# Output of a DFT surrogate for real and hypothetical materials (not first-principles results)

Crystal & Symmetry & Method & Electron effective mass m* [m_e] \\
\hline
Mn$_5$CrNiPd$_5$O$_{24}$ & R3m & ML-r2SCAN+U & 5.9 \\
LaYCrN$_4$ & P2$_1$/m & ML-r²SCAN & 1.55 \\
RbPbGaF$_6$ & Imma & ML-r²SCAN & 1.13 \\
Cs3Ga2AlTe6 & I4/mcm & ML-r2SCAN+rVV10 & 0.42 \\
Tl$_4$As$_2$S$_5$ & Cm & ML-r2SCAN+rVV10 & 0.49 \\
Sr2ZnSb2 & Ibam & ML-r2SCAN+rVV10 & 0.53 \\
PH$_3$SO$_4$F$_6$ & P$\bar{1}$ & ML-r2SCAN+rVV10 & 0.69 \\
Rb$_2$Na$_3$Mn$_2$CuO$_8$ & P2/m & ML-r2SCAN+U & 9.4 \\
TlSn$_2$BiO$_6$ & C2/m & ML-r²SCAN & 0.70 \\
Ba$_5$Si$_2$N$_6$ & C2/c & ML-r²SCAN & 0.74 \\
SrMg$_3$GeN$_4$ & I4$_1$/a & ML-r²SCAN & 0.28 \\
LaMg3As3 & P63mc & ML-r2SCAN+rVV10 & 0.64 \\